Estimates for ideal, clean interfaces

TiSi(001) deposited on GeSb2Te4(0001) by surrogate r2SCAN+rVV10 (remark: this method failed a lab check: work of separation) => W_sep 0.89 J/m^2
Ni(001)/zircon-type ZrSiO4(101) stack by surrogate r2SCAN+rVV10 (remark: this method failed a lab check: a work of adhesion's change between two substrates) => W_sep 1.53 J/m^2
Pb(111)/YB-terminated aluminium diboride-type YB2(11−21) stack by surrogate r2SCAN+rVV10 (remark: this method has passed no lab check, and failed one on pairs that react) => W_sep 1.32 J/m^2
TaB2(10-11) deposited on CaCd2As2(0001) by surrogate r2SCAN+rVV10 (remark: this method failed a lab check: work of separation) => W_sep 1.2 J/m^2
ScS(100) deposited on La3TaO7(001) by surrogate r2SCAN+rVV10 (remark: this method failed a lab check: work of separation) => W_sep 1.55 J/m^2
ThSe(100) deposited on Ba2CaWO6(001) by surrogate r2SCAN+rVV10 (remark: this method failed a lab check: work of separation) => W_sep 1.66 J/m^2
P-6m2 WN(0001) on P4/mbm YB4(001) by surrogate r2SCAN+rVV10 => W_sep 4.67 J/m^2
Ca2GeO4(100) deposited on BaTe2(112) by surrogate r2SCAN+rVV10 => W_sep 1.04 J/m^2